Machine-learning estimates, not calculations

With ML-predicted HSE06, we obtain for a defect pair of substitutional Ti on the Hf site and interstitial Cu in ferroelectric orthorhombic HfO2 (remark: shallow levels aren't counted) a transition level above valence band (+1/0) of 3.43 eV.

Calculations on a defect pair of substitutional Sn on the Si site and interstitial F in 3C-SiC in F-43m, #216 with estimated HSE06 (remark: shallow levels aren't counted) yield a transition level above valence band (+1/-1) of 0.71 eV.